Estimated by a model fitted to DFT

Task: estimate the surrogate HSE06 result for Nb(i) with charge +5 in In2O3 (bixbyite).
Answer: energy barrier for diffusion (excluding formation) 1.54 eV